BeSi2B2 (Pnma); ML-HSE06 (remark: without LO-TO splitting); top zone-centre optical mode: 893 1/cm
RaSrCa6Cd4O12 (C2); ML-r2SCANh (remark: without LO-TO splitting); top zone-centre optical mode: 517 1/cm
Lu2Sn2O7 (Fd-3m); ML-r²SCAN (remark: without LO-TO splitting); top zone-centre optical mode: 772 1/cm
MnAlSi2 (I2_13); ML-r²SCAN (remark: without LO-TO splitting); top zone-centre optical mode: 469 1/cm
tantalum(V) oxide (Pmmn); ML-r2SCANh (remark: without LO-TO splitting); top zone-centre optical mode: 938 1/cm
Mg2Al (I4/mcm); ML-r²SCAN (remark: without LO-TO splitting); top zone-centre optical mode: 324 1/cm
K6SeS2 (R3); ML-r2SCANh (remark: without LO-TO splitting); top zone-centre optical mode: 205 1/cm
Na3AuO3 (P42/mnm); ML-r²SCAN (remark: without LO-TO splitting); top zone-centre optical mode: 617 1/cm
K2LiYCl6 (P2_1); ML-r2SCAN+rVV10 (remark: without LO-TO splitting); top zone-centre optical mode: 327 1/cm
LuB3O6 (Ibam); ML-r²SCAN (remark: without LO-TO splitting); top zone-centre optical mode: 1414 1/cm
CuVAsO6 (C2/c); ML-r2SCAN+U (remark: without LO-TO splitting); top zone-centre optical mode: 772 1/cm
NiMnF6 (P-1); ML-r2SCAN+U (remark: without LO-TO splitting); top zone-centre optical mode: 645 1/cm
Sr4YPt3O12 (C2/m); ML-r²SCAN (remark: without LO-TO splitting); top zone-centre optical mode: 719 1/cm
K2ZnCo4Se7 (Cm); ML-r²SCAN (remark: without LO-TO splitting); top zone-centre optical mode: 285 1/cm
MgBAsO5 (P2_1/c); ML-PBE0 (remark: without LO-TO splitting); top zone-centre optical mode: 1131 1/cm
alpha-hafnium tungstate; ML-r2SCANh (remark: without LO-TO splitting); top zone-centre optical mode: 1078 1/cm
Al4Re3TcB8Mo4 (P3m1); ML-r²SCAN (remark: without LO-TO splitting); top zone-centre optical mode: 740 1/cm
NbVO4F2 (P3221); ML-r²SCAN (remark: without LO-TO splitting); top zone-centre optical mode: 1034 1/cm
antiperovskite Sc3TlC; ML-r²SCAN (remark: without LO-TO splitting); top zone-centre optical mode: 441 1/cm
ZnCu2O3 (P31m); ML-r2SCAN+U (remark: without LO-TO splitting); top zone-centre optical mode: 594 1/cm
YInGaN3 (P42bc); ML-r²SCAN (remark: without LO-TO splitting); top zone-centre optical mode: 691 1/cm
FrTa(AsO4)2 (C2/m); ML-r²SCAN (remark: without LO-TO splitting); top zone-centre optical mode: 1044 1/cm
AlRuO3 (C2/c); ML-r2SCAN+U (remark: without LO-TO splitting); top zone-centre optical mode: 786 1/cm
YbFCl (P4/nbm); ML-r2SCAN+rVV10 (remark: without LO-TO splitting); top zone-centre optical mode: 343 1/cm